Values estimated by a neural network for materials that may not exist (not simulated directly)

ErMo6S8 [R-3], (10-10) surface; an ML model of the study of adsorption in HSE06+D4 (starting from r2SCAN's structures); energy of adsorption of nitrogen from D4-corrected HSE06: 0.59 eV
Ni2Ru(001) surface [P4/nmm, no. 129]; ML-BEEF-vdW, on RPBE's structures; H adsorption energy (BEEF-vdW): -0.35 eV
Hf3Ti9O4(11-26) surface [R32, no. 155]; an ML model of the study of adsorption in HSE06+D4 (starting from r2SCAN's structures); E_ads of NH3 (HSE06+D4): -1.69 eV
Zr2NbGe10(0001) surface [P-31m, no. 162]; an ML model of the study of adsorption in HSE06 (starting from r2SCAN's structures); E_ads of OH (HSE06): 0.15 eV
TmSc2Al2Zn2Ru(201) surface [C2/m, no. 12]; ML-r²SCAN; DFT-r2SCAN adsorption energy of atomic nitrogen: -2.08 eV
scandium digermanide (ScGe2) [P6/mmm, no. 191], (10-11) surface; ML-r²SCAN; DFT-r2SCAN adsorption energy of atomic oxygen: -1.01 eV
ReSiB3As4(11-20) surface [P3m1, no. 156]; ML-RPBE; RPBE adsorption energy of N: 0.03 eV
LaRh3Ga2 [P6/mmm], (30-31) surface; an ML model of the study of adsorption in HSE06 (starting from r2SCAN's structures); adsorption energy E_ads of F at the HSE06 level: -1.55 eV